{"compound": "RaNb4O6", "space_group": "P4/mmm", "system": "(001) surface", "method": "ML-RPBE", "nitrogen adsorption energy calculated with the RPBE functional [eV]": 0.94}
{"compound": "CuSc3O5", "space_group": "Pbam", "method": "ML-r2SCAN+U", "hole effective mass [mₑ]": 4.5}
{"compound": "LiBiS2", "space_group": "P41212", "method": "ML-r2SCAN+rVV10", "elastic shear modulus [GPa]": 21.6}
{"compound": "Pnma LaBO3(100) covered by Fdd2 TiP2S6(100)", "method": "ML-r2SCAN+rVV10 with HSE06 band edges", "band offset VBM(TiP2S6) − VBM(LaBO3) [eV]": 0.86}
{"compound": "SrGeO3/LaScO3 grown on Ba0.5Pb0.5SnO3(001)", "method": "an ML model of a dielectric-dependent hybrid + spin-orbit coupling", "remark": "this method failed a lab check", "band offset VBM(SrGeO3) − VBM(LaScO3) [eV]": 0.26}
{"compound": "amorphous Ni58Rh18N17Hf7", "method": "ML-r2SCAN", "remark": "a learned potential made the glass; the modulus is about 15% above a fully relaxed glass's", "Young's modulus (Y) [GPa]": 122}
{"compound": "(201)-oriented Cu3NbTe4 surface", "space_group": "P-42m", "method": "ML-r2SCAN+rVV10", "γ_surf [J/m^2]": 0.64}
{"compound": "B3CN", "space_group": "P4/mbm", "method": "ML-r2SCAN", "elastic shear modulus [GPa]": 214}
{"compound": "AuPF6", "space_group": "F-43m", "method": "ML-r2SCAN", "electron band mass [mₑ]": 0.65}
{"compound": "Ni2CoF6", "space_group": "P-31m", "method": "ML-HSE06", "estimated bandgap energy [eV]": 5.15}
{"compound": "Sc8Sn5Si", "space_group": "I-4", "method": "ML-r2SCAN", "elastic shear modulus [GPa]": 43.0}
{"compound": "(211)-oriented Y2Sn3 surface", "space_group": "P4/m", "method": "ML-r2SCAN", "work function φ [eV]": 3.87}
{"compound": "(01-15)-oriented Ca2MnGa3 surface", "space_group": "R-3m", "method": "ML-r2SCAN", "γ_surf [J/m^2]": 0.94}
{"compound": "SrPd6In6", "space_group": "Immm", "method": "ML-r2SCAN", "estimated bandgap energy [eV]": 0.00}
{"compound": "(101)-oriented HfPd5Sn surface", "space_group": "P4/mmm", "method": "ML-r2SCAN", "NH3 adsorption energy (r2SCAN) [eV]": -1.15}
{"compound": "Zr3SN", "space_group": "Cmcm", "method": "ML-r2SCAN", "orientation-averaged linear expansion coefficient α(300 K) [ppm/°C]": 7.9}